Surrogate-model predictions

We ran ML-estimated HSE06 hybrid DFT on a complex of substitutional F on the C site and interstitial Cu in 3C-carborundum in F-43m, cubic and found that its pairing energy for F_C^{+1} + Cu_i^{-1} -> (F_C-Cu_i)^{0} (positive = bound) is 2.02 eV.
We ran ML-predicted HSE06 hybrid DFT on a complex of substitutional Nb on the Hf site and substitutional Si on the Hf site in orthorhombic hafnium(IV) oxide in Pca21, orthorhombic and found that its pairing energy for EF at the CBM (positive = bound) is -0.73 eV.
We ran ML-predicted HSE06 hybrid DFT on a complex of substitutional I on the As site and a missing As atom in CuAu-I ordered In0.5Ga0.5As (ordered alloy) and found that its pairing energy for I_As^{+2} + v_As^{+1} -> (I_As-v_As)^{+3} (positive = bound) is -0.31 eV.
When Cl on N's site next to Si on Al's site in wurtzite AlN in P63mc is calculated with estimated HSE06 hybrid DFT, the pairing energy for Cl_N^{0} + Si_Al^{-1} -> (Cl_N-Si_Al)^{-1} (positive = bound) is 1.58 eV.
We ran ML-estimated HSE06 hybrid DFT on a complex of interstitial F and interstitial Na in elemental silicon and found that its pairing energy for neutral defects (positive = bound) is 1.5 eV.
When B on Si's site next to Ga on Ge's site in zinc-blende SiGe in F-43m (an ordered alloy) is calculated with ML-predicted HSE06 hybrid DFT, the pairing energy for B_Si^{-1} + Ga_Ge^{-1} -> (B_Si-Ga_Ge)^{-2} (positive = bound) is -0.5 eV.
When In on Ge's site next to interstitial Fe in rutile GeO2 in P42/mnm is calculated with ML-HSE06 hybrid DFT, the pairing energy for In_Ge^{-1} + Fe_i^{+3} -> (In_Ge-Fe_i)^{+2} (positive = bound) is 1.48 eV.
We ran ML-estimated HSE06 hybrid DFT on a complex of substitutional W on the Ga site and interstitial Co in gallium mononitride and found that its pairing energy for W_Ga^{+2} + Co_i^{+2} -> (W_Ga-Co_i)^{+4} (positive = bound) is -1.47 eV.
When C on N's site next to interstitial Na in β-Si3N4 in P63/m is calculated with ML-HSE06 hybrid DFT, the pairing energy for C_N^{+1} + Na_i^{+1} -> (C_N-Na_i)^{+2} (positive = bound) is -0.63 eV.
We ran ML-estimated HSE06 hybrid DFT on a complex of substitutional Cd on the Al site and interstitial Na in sapphire (aluminum(III) oxide) and found that its pairing energy for EF at midgap (positive = bound) is 0.64 eV.
We ran ML-predicted HSE06 hybrid DFT on a complex of Zn at a substitutional site and a monovacancy in germanium and found that its pairing energy for Zn_Ge^{-2} + v_Ge^{-1} -> (Zn_Ge-v_Ge)^{-3} (positive = bound) is 0.52 eV.
When a complex of substitutional B on the Mo site and substitutional Na on the Mo site in molybdenite (moly disulfide) in P63/mmc, hexagonal is calculated with ML-HSE06 hybrid DFT, the pairing energy for EF at midgap (positive = bound) is 1 eV.
When a complex of substitutional Se on the As site and interstitial Cu in gallium monoarsenide is calculated with surrogate HSE06 hybrid DFT, the pairing energy for neutral defects (positive = bound) is 0.58 eV.
When a complex of substitutional C on the O site and substitutional Sr on the Hf site in monoclinic ordered Hf0.5Zr0.5O2 in Pc, monoclinic (ordered alloy) is calculated with estimated HSE06 hybrid DFT, the pairing energy for C_O^{+1} + Sr_Hf^{-2} -> (C_O-Sr_Hf)^{-1} (positive = bound) is 0.97 eV.
When a complex of P at a substitutional site and interstitial Cr in cubic diamond (carbon) is calculated with surrogate HSE06 hybrid DFT, the pairing energy for neutral defects (positive = bound) is 2.56 eV.
We ran ML-predicted HSE06 hybrid DFT on a complex of substitutional Ga on the Al site and substitutional Mg on the Al site in aluminium arsenide and found that its pairing energy for Ga_Al^{0} + Mg_Al^{-1} -> (Ga_Al-Mg_Al)^{-1} (positive = bound) is 0 eV.
When B on Si's site next to interstitial vanadium (V, which isn't a vacancy) in α-quartz SiO2 in P3221 is calculated with ML-HSE06 hybrid DFT, the pairing energy for B_Si^{-1} + vanadium_i^{-1} -> (B_Si-vanadium_i)^{-2} (positive = bound) is -0.39 eV.
We ran ML-predicted HSE06 hybrid DFT on Ca on In's site next to Zr on In's site in bixbyite In2O3 in Ia-3 and found that its pairing energy for EF at midgap (positive = bound) is 0.54 eV.